Estimated by a model fitted to DFT

We ran ML-estimated DFT-HSE06 on Be on Cd's site next to F on Te's site in zinc-blende CdTe (F-43m) and found that its binding energy (positive if they attract) (Be_Cd(0) + F_Te(-1) → Be_Cd–F_Te(-1)) is 0.12 eV.
We ran ML-predicted DFT-HSE06 on Mo on Ti's site next to Re on Ti's site in rutile TiO2 (P42/mnm) and found that its binding energy (positive if they attract) (Mo_Ti(+1) + Re_Ti(+2) → Mo_Ti–Re_Ti(+3)) is 0.04 eV.
We ran ML-estimated DFT-HSE06 on F incorporated on the O sublattice paired with La incorporated on the Ge sublattice in argutite (germanium oxide) and found that its binding energy (positive if they attract) (F_O(+1) + La_Ge(+1) → F_O–La_Ge(+2)) is 0.49 eV.
We ran ML-DFT-HSE06 on Nb incorporated on the Al sublattice paired with a H interstitial in θ-aluminium oxide (#12) and found that its binding energy (positive if they attract) (Nb_Al(0) + H_i(+1) → Nb_Al–H_i(+1)) is 1.35 eV.
We ran ML-estimated DFT-HSE06 on La on Al's site next to Sc on Al's site in wurtzite AlN (P63mc) and found that its binding energy (positive if they attract) (La_Al(+2) + Sc_Al(0) → La_Al–Sc_Al(+2)) is 0.07 eV.
We ran ML-predicted DFT-HSE06 on Cl on O's site next to Zn on Zr's site in monoclinic ZrO2 (P21/c) and found that its binding energy (positive if they attract) (Fermi level at the conduction band's bottom) is 1.35 eV.
We ran ML-predicted DFT-HSE06 on Ba incorporated on the In sublattice paired with the In vacancy in monoclinic IGZO (#10) (modeled as an ordered alloy) and found that its binding energy (positive if they attract) (Ba_In(-1) + v_In(-2) → Ba_In–v_In(-3)) is 0.24 eV.
We ran estimated DFT-HSE06 on Ca incorporated on the Zr sublattice paired with Na incorporated on the Hf sublattice in monoclinic ordered Hf0.5Zr0.5O2 (#7) (modeled as an ordered alloy) and found that its binding energy (positive if they attract) (Fermi level at the conduction band's bottom) is -0.81 eV.
We ran surrogate DFT-HSE06 on a Ge substitutional paired with a Ni interstitial in silicon and found that its binding energy (positive if they attract) (Fermi level at the valence band's top) is -0.07 eV.
When Mo incorporated on the Hf sublattice paired with a Cu interstitial in monoclinic hafnium dioxide is calculated with ML-predicted DFT-HSE06, the binding energy (positive if they attract) (Mo_Hf(+1) + Cu_i(+1) → Mo_Hf–Cu_i(+2)) is 0.09 eV.
We ran estimated DFT-HSE06 on Sc incorporated on the Ga sublattice paired with a Co interstitial in gallium(III) nitride and found that its binding energy (positive if they attract) (Sc_Ga(0) + Co_i(+2) → Sc_Ga–Co_i(+2)) is 0.24 eV.
We ran ML-DFT-HSE06 on interstitial K next to interstitial vanadium (V, which isn't a vacancy) in Si2N2O (Cmc21) and found that its binding energy (positive if they attract) (K_i(-1) + vanadium_i(0) → K_i–vanadium_i(-1)) is 1.01 eV.
When Al incorporated on the C sublattice paired with Sn incorporated on the Si sublattice in 4H-silicon carbide is calculated with surrogate DFT-HSE06, the binding energy (positive if they attract) (Al_C(+1) + Sn_Si(0) → Al_C–Sn_Si(+1)) is 0.33 eV.
When Lu incorporated on the Y sublattice paired with a K interstitial in cubic yttrium(III) oxide (#206) is calculated with estimated DFT-HSE06, the binding energy (positive if they attract) (Lu_Y(0) + K_i(0) → Lu_Y–K_i(0)) is 0.32 eV.
When C incorporated on the Ga sublattice paired with Si incorporated on the Ga sublattice in gallium(III) phosphide is calculated with surrogate DFT-HSE06, the binding energy (positive if they attract) (C_Ga(-1) + Si_Ga(+1) → C_Ga–Si_Ga(0)) is 0.62 eV.
When Te incorporated on the O sublattice paired with a Li interstitial in β-gallia is calculated with ML-DFT-HSE06, the binding energy (positive if they attract) (Te_O(+4) + Li_i(+1) → Te_O–Li_i(+5)) is -0.81 eV.
When Ge incorporated on the Sn sublattice paired with Li incorporated on the Sn sublattice in tetragonal stannous oxide is calculated with surrogate DFT-HSE06, the binding energy (positive if they attract) (between neutral defects) is 0.04 eV.
We ran ML-estimated DFT-HSE06 on a Li interstitial paired with a N interstitial in tetragonal zirconium orthosilicate (#141) and found that its binding energy (positive if they attract) (Li_i(+1) + N_i(0) → Li_i–N_i(+1)) is 0.38 eV.
We ran ML-DFT-HSE06 on Ag incorporated on the Zn sublattice paired with the Zn vacancy in zinc(II) oxide and found that its binding energy (positive if they attract) (Fermi level at the valence band's top) is 0.58 eV.
When an In substitutional paired with a C interstitial in germanium is calculated with ML-estimated DFT-HSE06, the binding energy (positive if they attract) (In_Ge(-1) + C_i(0) → In_Ge–C_i(-1)) is 0.47 eV.
When Sr incorporated on the In sublattice paired with a Li interstitial in bixbyite indium sesquioxide is calculated with ML-estimated DFT-HSE06, the binding energy (positive if they attract) (Sr_In(0) + Li_i(+1) → Sr_In–Li_i(+1)) is 0.25 eV.
When Al incorporated on the Si sublattice paired with Nb incorporated on the Si sublattice in quartz (silicon dioxide) (#154) is calculated with estimated DFT-HSE06, the binding energy (positive if they attract) (Al_Si(-1) + Nb_Si(0) → Al_Si–Nb_Si(-1)) is 0.06 eV.
We ran surrogate DFT-HSE06 on Al incorporated on the Sn sublattice paired with S incorporated on the O sublattice in tetragonal rutile stannic oxide and found that its binding energy (positive if they attract) (Al_Sn(-1) + S_O(+6) → Al_Sn–S_O(+5)) is 3.7 eV.
When Sn on Zn's site next to Sr on Zn's site in ZnTe (F-43m) is calculated with surrogate DFT-HSE06, the binding energy (positive if they attract) (between neutral defects) is 0.09 eV.